Surrogate-model predictions

Compound; Functional; Remark; Work of separation [J m⁻²]
Ce(001) on top of Ti-terminated TiB₂(0001) (aluminium diboride structure); ML-r2SCAN+rVV10; this method has passed no lab check, and failed one on pairs that react; 3.04
Pm-3m ThRh3(100) on P42/mnm RuO2(100); ML-r2SCAN+rVV10; -; 3.28